Estimates, from a fitted model

ML-estimated formation energy [eV/atom]:
InH3N2 | -0.12
titanium antimonide TiSb3 | -0.36
rubidium sodium praseodymium chloride Rb2NaPrCl6 | -2.4
CaFeSn2S6 | -0.9
Cu2Ce2NCl7 | -1.8
Bi3Cs | -0.31
aluminum indium nitride Al0.9In0.1N | -1.5
Cl2O6Sr | -0.9
Hf-Zn-Al compound HfZn2Al | -0.40
rubidium mercury chloride RbHgCl3 | -1.4
Li2CaGe3O8 | -2.3
NdP4 | -0.77
iron iodide FeI3 | -0.30
TiSiF8 | -3.4
CuNb2Y3Br3O9 | -2.9
KClO2F2 | -1.1
Ge1.02S1.6O0.4 | -0.70
potassium gallium hydride K3GaH6 | -0.27
Ta0.91Sb0.09O2 | -2.9
cadmium silicide Cd2Si | 0.02
NiFe2S6 | -0.49
triclinic SrS2O7 (P-1, triclinic) | -2.0
KSb15 | -0.05
In4AlSb4As | -0.20